These calculated values have been blurred a little, so none is exact

Q: What does approximate HSE06 give for the Cl_Se substitutional defect directly beside the H interstitial in zinc-blende ZnSe?
A: The binding energy (positive if they attract) (between neutral defects) is 1.64 eV.

Task: estimate the approximate HSE06 result for Be on the Al sublattice paired with a vacant Al site at nearest-neighbour distance in wurtzite AlN (remark: Be_Al–v_Al can rearrange into a lower defect; v_Al can rearrange into a lower defect).
Answer: binding energy of the -3 complex -0.62 eV

Q: What does approximate HSE06 give for phosphorus replacing a silicon atom next to interstitial oxygen in α-quartz SiO2 (space group P3221)?
A: The binding energy with the Fermi level at mid-gap is 1.92 eV.

Task: estimate the approximate HSE06 result for N on the O site beside a F_O substitution in monoclinic HfO2.
Answer: neutral-state association energy 3.82 eV

Q: What does approximate HSE06 give for an O interstitial in cubic Y2O3 (space group Ia-3)?
A: The transition level above valence band (0/-2) is 2.11 eV.

Q: What does approximate r2SCAN give for migration of interstitial In in HfZrO4 (space group Pc) (ordered ferroelectric, charge +3) (remark: r2SCAN's barrier changed by +0.40 eV from the smaller supercell to the larger, so it may not be converged in the cell's size)?
A: The rate-limiting migration barrier (along [1 0 0]) is 2.06 eV.

Task: estimate the approximate HSE06 result for the Al_Zr-N_O complex in monoclinic ZrO2 (remark: Al_Zr–N_O(+6) has rearranged away from the named sites; Al_Zr–N_O(+6) may not be converged; Al_Zr–N_O(+4) has rearranged away from the named sites).
Answer: energy of the +6/+4 transition above the valence band top 0.58 eV

Task: estimate the approximate HSE06 result for the In vacancy in CuAu-I ordered InGaAs2 (space group P-4m2) (an ordered alloy) (remark: v_In can rearrange into a lower defect).
Answer: thermodynamic 0/-1 level above the valence band -0.28 eV

Q: What does approximate HSE06 give for the Ga_Zn-H_i pair in wurtzite ZnO (space group P63mc) (remark: at or just beyond a band edge in HSE06)?
A: The location of ε(+2/0) above the valence band edge is 2.28 eV.

Task: estimate the approximate HSE06 result for Au on the Si sublattice with Ga substituting for Si as its nearest neighbour in silicon.
Answer: complex binding energy for total charge -2 -0.08 eV

Q: What does approximate HSE06 give for Ga substituting for Al next to substitutional Y on the Al site in α-Al2O3 (space group R-3c)?
A: The transition level above valence band (0/-2) is 7.54 eV.

Q: What does approximate HSE06 give for Al on Si's site next to F on O's site in hafnon, HfSiO4?
A: The binding energy (positive if they attract) (Al_Si(-1) + F_O(+1) → Al_Si–F_O(0)) is 1.32 eV.